# Machine-learning estimates for known or invented materials

* CdInAlS4 [Cmcm], (001) surface, from the bulk band edges: ML-HSE06 ionization energy 6.42 eV
* orthorhombic PO2H(0 0 1) surface [#19], from the bulk band edges: ML-HSE06 ionization energy 8.48 eV
* monoclinic SrGe2(1 0 -1) surface [#14], from the bulk band edges: ML-r2SCAN+rVV10 ionization energy 3.44 eV
* rhombohedral Rb3Cu3Sb2(01-12) surface [#166], from the bulk band edges: ML-r2SCAN+rVV10 ionization energy 2.57 eV
* monoclinic Ca2V2O7(1 1 0) surface [#12], from the bulk band edges: ML-HSE06 ionization energy 7.99 eV
* triclinic Y7BiMn8Te8O48(0 0 1) surface [#2], from the bulk band edges: ML-r2SCAN+U ionization energy 5.57 eV
* Ba7V6NiO23 [P-4m2], (100) surface, from the bulk band edges: ML-r2SCAN ionization energy 5.86 eV
* monoclinic NaSrScMoO6(1 0 0) surface [#7], from the bulk band edges: ML-r2SCAN ionization energy 6.56 eV
* Sc2(SeO4)3 [R-3c], (01-12) surface, from the bulk band edges: ML-HSE06 ionization energy 9.89 eV
* monoclinic RbErW2O8(1 0 -1) surface [#15], from the bulk band edges: ML-r2SCAN (remark: 4f levels left out) ionization energy 7.46 eV
* tetragonal BaCuSeF(1 0 0) surface [#129], from the bulk band edges: ML-r2SCAN ionization energy 3.21 eV
* tetragonal Dy2OS2(1 0 0) surface [#129], from the bulk band edges: ML-HSE06 (remark: 4f levels left out) ionization energy 5.48 eV